Neural-network predictions for real and hypothetical materials.

With ML-r2SCAN+U, we obtain for BiVO3 [Cc] an electron band mass of 1.47 mₑ.
With ML-r2SCAN, we obtain for SnF2 [P4_12_12] an estimated energy gap of 3.81 eV.
Calculations on rhombohedral Th3N4(0001) deposited on cubic BaSnO3(100) with ML-r2SCAN+rVV10 (remark: this method failed a lab check) yield a work of separation W_sep of 1.78 J/m2.
Calculations on ZnNiAs2O7 [P-1] (300 K) with ML-r2SCAN+U yield an isotopically pure lattice thermal conductivity of 3.8 W m⁻¹ K⁻¹.
With ML-r2SCAN+rVV10 with HSE06 band edges, we obtain for the tetragonal LaOCl(001)/cubic GaAs(110) heterojunction a valence band offset ΔE_v (positive if lower in GaAs) of -2.88 eV.
Calculations on the (10-12) surface of ErMgTl [P-62m] with ML-r2SCAN yield a work function Φ of 3.70 eV.
With ML-r2SCAN with HSE06 band edges, we obtain for LaRu2/ZnO(0001) (remark: this method failed a lab check) a barrier height Φ_Bn of -0.35 eV.
Calculations on the MnCO3(01-12) surface [P3_121] with ML-r2SCAN yield an ionization potential of 5.70 eV.
Calculations on the interface of In0.1875Al0.8125As0.5P0.5 with AlAs, (001) orientation, at the in-plane lattice constant of GaP with ML-HSE06 + spin-orbit coupling (remark: this method failed a lab check) yield a conduction band offset ΔE_c (positive if lower in In0.1875Al0.8125As0.5P0.5) of -0.01 eV.
Calculations on BaRhAsN6 [P312] with ML-r2SCAN yield an effective mass (holes) of 1.97 mₑ.
Calculations on Ag3Hf2La18 [Fd-3m] with ML-r2SCAN yield an average linear thermal expansion coefficient at 300 K of 12.0 ppm/K.
With ML-r2SCAN, we obtain for Rb2CN2 [C2/m] (remark: without LO-TO splitting) a highest phonon wavenumber at q = 0 (without LO–TO splitting) of 2058 cm^-1.
With ML-r2SCAN+rVV10, we obtain for RbSn2F5 [I4/mcm] an effective mass (holes) of 3.14 mₑ.
Calculations on Ti3Ta2C5 [C2/m] with ML-r2SCAN yield a B_0 of 295 GPa.
Calculations on tri-α-PbO2-type ZnTa2O6 with ML-HSE06 yield a static k value of 36.1.
With ML-r2SCAN, we obtain for amorphous tantalum-silicon-tellurium (22 at.% Ta, 29 at.% Si and 49 at.% Te) (remark: a learned potential made the glass) a static k value of 16.4.
Calculations on CsUOF4 [C2/m] with ML-r2SCAN+rVV10 yield an estimated energy gap of 1.61 eV.
With ML-r2SCAN+rVV10, we obtain for BeGaSiP3 [P1] an electron band mass of 0.40 mₑ.
Calculations on SrEuPBr [R3m] with ML-HSE06 yield an estimated energy gap of 1.20 eV.
Calculations on the interface of Si0.71875Ge0.28125 with Ge0.96875Sn0.03125, (001) orientation, at the in-plane lattice constant of Si with ML-HSE06 + spin-orbit coupling (remark: this method failed a lab check) yield a valence band offset ΔE_v (positive if lower in Ge0.96875Sn0.03125) of -0.84 eV.
Calculations on amorphous As19Sb20Ga10S51 with an ML model of a learned potential yield a specific mass of 3.92 g/cm^3.
With ML-r2SCAN with hybrid band edges, we obtain for amorphous B1O0.6As0.6 on monolayer WS2 (remark: a learned potential made the glass; this method failed a lab check) a conduction band offset (B1O0.6As0.6 relative to WS2) of 1.46 eV.
With ML-r2SCAN, we obtain for Rh3CuZn4 [I4/mmm] a plasma frequency of 5.39 eV.
With ML-HSE06, we obtain for Al2MoO6 [P1] an estimated energy gap of 3.47 eV.